KTlGa2Cl8 (R-3) / ML-r2SCAN+rVV10 / hole effective mass: 7 m0
Cl4I4MgNiPd2 (P-1) / ML-r2SCAN+U / hole effective mass: 1.7 m0
Hf7H6PtN6O4 (Cm) / ML-r2SCAN+rVV10 / hole effective mass: 1.3 m0
PrFe(TeN)6·4H2O (Cmcm) / ML-r2SCAN+rVV10 / hole effective mass: 1.3 m0
K3S10Sc3SnTl4 (Pmmm) / ML-DFT (r2SCAN) / hole effective mass: 0.6 m0
BiLiO8S2 (P21/m) / ML-DFT (r2SCAN) / hole effective mass: 3 m0
C13H15BrO6 (P-1) / ML-r2SCAN+rVV10 / hole effective mass: 10 m0
LiCd2GaO4 (Imm2) / ML-r2SCAN+rVV10 / hole effective mass: 1.9 m0